Machine-learning estimates, not calculations

Compound & Functional & Remark & Work of separation [J/m²] \\
\hline
Pm-3m MgAu(111) on Cmcm SrSn(111) & ML-estimated r²SCAN+rVV10 & - & 1.5 \\
body-centered cubic Mo(110) on rhombohedral B6As(10-11) & ML-estimated r²SCAN+rVV10 & this method failed a lab check: work of separation & 4.2 \\
hexagonal MoTe2(0001) on tetragonal AuI(001) & ML-estimated r²SCAN+rVV10 & - & 0.2 \\
tetragonal TiAl3(112) on hexagonal Ti2InN(0001) & ML-estimated r²SCAN+rVV10 & - & 4 \\